These calculated values have been blurred a little, so none is exact.

This section concerns hexagonal WC(10-11) on an orthorhombic MoO3(100) substrate (remark: this method failed a lab check: work of separation), whose W_sep in approximate r2SCAN+rVV10 is about 2.79 J m-2.
Approximate r2SCAN puts the unrelaxed W_sep for the a-SiO2/InRu interface (remark: a learned potential made the glass) at about 0.17 J m-2.
The metastable (2+/+) double donor level above the valence band for F on O's site next to N on O's site in anatase TiO2 (I41/amd), according to approximate HSE06, is 1.60 eV.
For Al0.375Ga0.625As0.875P0.125/AlP on AlP0.8125Sb0.1875(001), the valence band lineup (first layer measured from the second layer) expected from approximate HSE06 + SOC is 0.35 eV.
Turning to AlB2-type YSi2(11-20) on an orthorhombic TaVO5(010) substrate (remark: this method failed a lab check: a barrier's change between two metals on one substrate), the approximate r2SCAN+rVV10 with HSE06 band edges barrier height Φ_Bp amounts to 3.63 eV.
Modelling La on Hf's site next to Y on Zr's site in HfZrO4 (Pc, an ordered alloy) with approximate HSE06, one finds that the binding energy for neutral defects (positive means attraction) is about 1.2 eV.
This section concerns Vac_Pt-mediated Ru_Pt diffusion in platinum (Fm-3m, cubic, fcc) (remark: The final single points moved r2SCAN's barrier by -0.27 eV, so it depends on the k-points, or on which electronic state a run finds), whose highest transition-state energy among solute hops in approximate r2SCAN is about 1.3 eV.
At the approximate r2SCAN level, the unrelaxed W_sep for the a-Al2O3/largely disordered Ba interface, with 4.5 interfacial O atoms per nm² (remark: a learned potential made the glass) is 2.77 J m-2.
